Properties predicted by machine learning for known or invented materials (not simulated directly)

Compound; Functional; Remark; Young's modulus [GPa]
amorphous Ge60Sb10Te30; ML-r2SCAN+rVV10; a learned potential made the glass; 42.8
amorphous Co79Al21 oxide; ML-r2SCAN+rVV10; a learned potential made the glass; 121
Si-B-C-H glass (24 at.% B, 23 at.% C and 10 at.% H, balance Si, density 1.994 g/cm³); ML-r2SCAN+rVV10; a learned potential made the glass; 110
aluminum hafnium silicon oxynitride glass (Hf/(Al+Hf+Si) = 0.38, Si/(Al+Hf+Si) = 0.22, N/(N+O) = 0.5); ML-r2SCAN+rVV10; a learned potential made the glass; 169
Sn0.37Ge0.26Se0.37 glass; ML-r2SCAN+rVV10; a learned potential made the glass; 35.3
N-H glass (9 at.% H, balance N, density 3.004 g/cm³); ML-r2SCAN+rVV10; a learned potential made the glass; 391
Ge0.08Se0.92 glass; ML-r2SCAN+rVV10; a learned potential made the glass; 11.7
amorphous Si41Te29Se30; ML-r2SCAN+rVV10; a learned potential made the glass; 20.2
amorphous Fe47B21Ga32; ML-DFT (r2SCAN); "a learned potential made the glass; the modulus is about 15% above a fully relaxed glass's"; 132
Si0.37Na0.37Zr0.26O1.445 glass; ML-r2SCAN+rVV10; a learned potential made the glass; 66
glassy Ni0.74W0.15La0.11; ML-DFT (r2SCAN); "a learned potential made the glass; the modulus is about 15% above a fully relaxed glass's"; 103
Si–N glass (95 at.% Si and 5 at.% N, density 2.257 g/cm³); ML-r2SCAN+rVV10; a learned potential made the glass; 114
Si0.71Ti0.29O2 glass; ML-r2SCAN+rVV10; a learned potential made the glass; 63
Na0.24Sb0.1Se0.6S0.06 glass; ML-r2SCAN+rVV10; a learned potential made the glass; 18.7
Zn0.49B0.31P0.2O1.455 glass; ML-r2SCAN+rVV10; a learned potential made the glass; 65
amorphous N61La39 oxynitride with 38% N; ML-r2SCAN+rVV10; a learned potential made the glass; 54
Hf0.55La0.25Si0.2O1.875 glass; ML-r2SCAN+rVV10; a learned potential made the glass; 108
amorphous Si19Ge23Sb13Se45; ML-r2SCAN+rVV10; a learned potential made the glass; 27.0
silicon boron lanthanum oxynitride glass (B/(Si+B+La) = 0.34, La/(Si+B+La) = 0.14, N/(N+O) = 0.28); ML-r2SCAN+rVV10; a learned potential made the glass; 82
glassy Sr0.54Ir0.1Si0.09B0.27; ML-DFT (r2SCAN); "a learned potential made the glass; the modulus is about 15% above a fully relaxed glass's"; 26.3
amorphous Co64W18Zr18; ML-DFT (r2SCAN); "a learned potential made the glass; the modulus is about 15% above a fully relaxed glass's"; 146
Ta0.16B0.45P0.39 glass; ML-DFT (r2SCAN); "a learned potential made the glass; the modulus is about 15% above a fully relaxed glass's"; 150
glassy Co0.8Cr0.03B0.17; ML-DFT (r2SCAN); "a learned potential made the glass; the modulus is about 15% above a fully relaxed glass's"; 172
glassy Fe0.56Zn0.25Co0.11W0.08; ML-DFT (r2SCAN); "a learned potential made the glass; the modulus is about 15% above a fully relaxed glass's"; 132
amorphous Sb6Si7Ge3Se84; ML-r2SCAN+rVV10; a learned potential made the glass; 12.8
amorphous Si70Ta26La4 oxide; ML-r2SCAN+rVV10; a learned potential made the glass; 66
amorphous N76Ge24 oxide; ML-r2SCAN+rVV10; a learned potential made the glass; 39.3
amorphous Al87Fe7Zr6 oxide; ML-r2SCAN+rVV10; a learned potential made the glass; 157
glassy Ga0.5W0.28B0.22; ML-DFT (r2SCAN); "a learned potential made the glass; the modulus is about 15% above a fully relaxed glass's"; 136
amorphous Si51Al31Sr18 oxide; ML-r2SCAN+rVV10; a learned potential made the glass; 73
Si0.43Sn0.32Ga0.14Zn0.11O1.82 glass; ML-r2SCAN+rVV10; a learned potential made the glass; 84
amorphous In18Te61Se21; ML-r2SCAN+rVV10; a learned potential made the glass; 22.4